Estimates, from a fitted model

compound | ML-estimated band gap [eV]
Bi1.96In0.04Te3 | 0.21
F-43m In0.68Ga0.32As | 0.58
ErBiMo2O9 | 2.83
Cd3N2 | 0.41
CsNb3Ti2O12 | 3.23
Eu3Co(SO3)4 | 2.63
NaCo0.02Mn0.98As (No. 129) | 0.86
LiGeP | 1.24
La2SnSe5 | 0.77
YbGdO3 | 4.27
Yb2Sn2S7 | 1.61
Te0.2S0.8 | 2.00
PrV2Ge3BiO14 | 2.75
C0.25N0.75 | 3.95
Fm-3m K1.5Na0.5O | 3.20
Ag0.8K1.2WO4 | 3.70
YbCd2As1.4Bi0.6 | 0.35
TiCuO2 | 1.80
Ga0.79Cd0.21Sb0.9Te0.1 | 0.64
Ba2Pb(ClO)2 | 3.42
Cr4KBiO14 | 1.78
YZn4FeO7 | 2.53
MgBi2TeO6 | 3.21
YPTe2O8 | 4.37
BiSBr0.8Cl0.2 | 1.87
EuIn1.8Ga0.2P2 | 0.46
BaAl2SiS6 | 4.05
MgPdNiO4 | 1.80
Ge0.3Sr0.7Se | 2.12
Rb0.1Cs0.9Sn2Br5 | 3.25
Ag0.635Co0.6138Fe0.0062Ge0.375S2 | 1.48
RbBi3Te0.25Se4.75 | 0.40